ML estimates for possibly hypothetical materials

BaMg4V2Cr2Se12 (Pnma, No. 62) | ML-r²SCAN+rVV10 | average lattice thermal conductivity κ_L at room temperature without isotope scattering (Boltzmann transport equation, r2SCAN) 1.1 W/(m K)
CaMg2As2(10-11) [P-3m1]/SrCu2O2(100) [I4_1/amd] junction | ML-r²SCAN+rVV10 (remark: this method failed a lab check) | work per unit area to separate the interface into two free surfaces 1.3 J/m²
HgAl2SnAs4 (mercury aluminum tin arsenide) (I-4, No. 82) | ML-r²SCAN+rVV10 | modulus of rigidity 34 GPa
SiC1.857 glass (mass density 1.996 g cm⁻³) | ML-r²SCAN+rVV10 (remark: a learned potential made the glass) | E 138 GPa
InPSb (Sb content 31.25%)/In0.3125Al0.6875As0.9375P0.0625 heterostructure grown on InP(001) | ML-HSE06 with spin–orbit coupling (remark: this method failed a lab check) | conduction band offset ΔE_c (positive if lower in InP0.6875Sb0.3125) 0.6 eV
ZnSTe (Te content 50%)/GaAlSb (Ga content 12.5%) heterostructure grown on GaAs(001) | ML-HSE06 with spin–orbit coupling (remark: this method failed a lab check) | valence band offset ΔE_v (positive if lower in Ga0.125Al0.875Sb) -1.2 eV
LiTmSeTe (R3m) | ML-r²SCAN (remark: 4f levels left out) | predicted energy gap 1.5 eV
Ca2GdNi2Si2O8(AsO4) (I4_1/acd, No. 142) | ML-HSE06 | predicted energy gap 4.6 eV
non-crystalline Ti-B-C-Fe (21 at.% B, 7 at.% C and 5 at.% Fe, balance Ti) | ML-r²SCAN (remark: a learned potential made the glass) | dens. 4.7 g/cm^3
ZnCdSe (Zn content 93.75%)/ZnSTe (Te content 56.25%) heterostructure grown on In0.0625Ga0.9375As(001) | ML-HSE06 with spin–orbit coupling (remark: this method failed a lab check) | conduction band offset ΔE_c (positive if lower in Zn0.9375Cd0.0625Se) 0.4 eV
intermetallic Ta2Ag (C2/m, No. 12), (010)-oriented surface | ML-r²SCAN | WF 4.4 eV
amorphous As30Ge10Se35Sb25 | ML-r²SCAN+rVV10 (remark: a learned potential made the glass) | E 23 GPa
TiN(001) in contact with TaSi2(0001) | ML-r²SCAN+rVV10 (remark: this method failed a lab check) | reversible work per unit area to separate the interface into two free surfaces 2.4 J/m²
Au(111) on C-ended Ti3AlC(001) (antiperovskite structure) | ML-r²SCAN+rVV10 (remark: this method failed a lab check) | reversible work per unit area to separate the interface into two free surfaces 2.9 J/m²
C4H15N5O5Se (P-1, No. 2) | ML-HSE06 | predicted energy gap 5.2 eV
Cu15TaNb4Se20 (copper tantalum niobium selenide) (P-42m, No. 111), (001)-oriented surface | ML-r²SCAN | ionization potential (IP) 4.7 eV